We used a machine-learned model to estimate what the named method would give for every value below; these are not calculations or measurements. Some random noise has been added.

This section concerns the nearest-neighbour configuration of the F-on-O substitution and the P-on-O substitution in Sc2O3 (Ia-3), whose complex binding energy (sum of the two neutral formation energies minus that of the neutral pair) in ML-predicted HSE06 is 3.1 eV.
Result for substitutional Mg sitting between the CoSi2 film and the Si(111) surface (remark: an idealized interface), ML-predicted r2SCAN level, interfacial segregation energy (energy at the preferred interface site, taking the semiconductor interior as zero): -2.71 eV.
Property: pair binding strength (energy by which the neutral pair lies below its separate neutral constituents); system: the Zn vacancy in the first coordination shell of substitutional Ti on the Zn site in wurtzite ZnO; ML-predicted HSE06 value: 3.3 eV.
With exchange and correlation described by ML-predicted r2SCAN, the separation energy per unit area (after relaxation, impurity kept on the side that minimizes the energy) for the interface between Ag(001) and Mo2N(001) (anti-anatase structure) containing H at an areal density of 11.1 nm^-2 (remark: not checked against measurements) is 1.3 J/m².
System: the Pd(111)/polar orthorhombic hafnia-type ZrO2(210) interface after the addition of C at an areal density of 3.4 nm^-2 (remark: not checked against measurements); functional: ML-predicted r2SCAN; relaxed interfacial work of separation: about 0.9 J/m2.
Turning to one Hf atom in an interstitial position next to substitutional Cr in Si (Fd-3m), the ML-predicted HSE06 pair dissociation energy (energy needed to split the neutral pair into isolated neutral defects) amounts to 2.5 eV.
For a system consisting of the Cu(111)/B-ended aluminium diboride-type MgB2(10-14) stack with 4.9 atoms of Cr per square nanometre between the layers (remark: this method has passed no lab check, and failed one on pairs that react), the ML-predicted r2SCAN+rVV10 film-substrate work of separation (including relaxation, with the impurity remaining on the surface where it is more stable) is about 2.3 J/m².
ML-predicted HSE06 defect binding energy (pair and separate parts all uncharged, positive means bound) for a defect pair in Hf0.5Zr0.5O2 in hafnia's polar orthorhombic form, with Hf and Zr in alternate (001) planes with an empty Hf lattice site next to Au substituting for Hf: 0.6 eV.
